SrLa2Nb2WO12 (space group C2/c, #15) was studied in ML-r²SCANh, where its optical dielectric constant equals 3.85.

SrTlI2F (space group I212121, #24) was studied in ML-r²SCAN+rVV10 and HSE06, where its optical dielectric constant equals 3.96.

FrLiPbS2 (space group C2/m, #12) was studied in ML-DFT-HSE06, where its optical dielectric constant equals 4.61.

Within ML-r²SCAN and HSE06, K4Bi2O5 (space group P-1) is found to have an optical dielectric constant of 3.18.

Within ML-DFT-r2SCAN, Mg4PoSe3 (space group C2/m, #12) is found to have an ε_elec from r2SCAN of 6.87.

LuV3O9 (space group P21/m, #11) was studied in ML-DFT-r2SCAN, where its optical dielectric constant equals 4.25.

LaAuOS (space group Pmna, #53) was studied in ML-DFT-r2SCAN, where its optical dielectric constant equals 6.61.

C8H2Cl2O4Zn (space group P21/c, #14) was studied in ML-r²SCAN+U and HSE06, where its optical dielectric constant equals 2.90.

Within ML-r²SCAN+U and HSE06, Ba8Ce7ZrO24 (space group Pmma, #51) is found to have an optical dielectric constant of 4.25.

MnGe3S24N16O8F8 (space group C2/m, #12) was studied in ML-DFT-HSE06, where its optical dielectric constant equals 3.14.

AgC3O3N2H3Mn (space group P21/c, #14) was studied in ML-DFT-r2SCAN, where its ε_elec from r2SCAN equals 3.03.

Within ML-DFT-HSE06, Ca2Ta(PO4)3 (space group Fddd) is found to have an optical dielectric constant of 2.91.

ZnCr2Se4 (space group Cm) was studied in ML-DFT-r2SCAN, where its ε_elec from r2SCAN equals 10.4.

CsVO2(SO4) (space group P31m, #157) was studied in ML-HSE06, on the structure from r²SCAN+U, where its optical dielectric constant equals 2.97.

Ca4Zr3S10 (space group I4/mmm, #139) was studied in ML-r²SCAN and r²SCAN+rVV10, where its optical dielectric constant equals 7.12.

Sr15Al2In4Te6S18 (space group P-3m1, #164) was studied in ML-DFT-HSE06, where its optical dielectric constant equals 4.90.

Within ML-DFT-r2SCAN, YNb12Al3O24 (space group P3) is found to have an optical dielectric constant of 8.01.

Within ML-r²SCAN and r²SCAN+rVV10, P15S2 (space group P1) is found to have an optical dielectric constant of 8.7.

Cu2CdSiS4 (space group I-42m, #121) was studied in ML-DFT-r2SCAN, where its optical dielectric constant equals 6.80.

Within ML-DFT-r2SCAN, ZnGa4TeAsSe4 (space group P1) is found to have an ε_elec from r2SCAN of 7.90.

Within ML-HSE06, on the structure from r²SCAN+rVV10, Au2Ti4O11 (space group C2/c, #15) is found to have an electronic contribution to the relative permittivity at the HSE06 level of 5.87.

Within ML-r²SCAN and r²SCAN+rVV10, MgInGaS4 (space group I-4, #82) is found to have an optical dielectric constant of 4.83.

Within ML-DFT-r2SCAN, C12H9AgN4O3 (space group P-1, #2) is found to have an optical dielectric constant of 3.20.

Pb2PdTiO6 (space group I4mm, #107) was studied in ML-DFT-HSE06, where its optical dielectric constant equals 7.24.